Machine-learning estimates for known or invented materials.

Th₃Sc₁₈Si₃GeSe(0001) (P3̄m1, trigonal) by ML-r2SCAN → surface energy per unit area 1.2 J m⁻²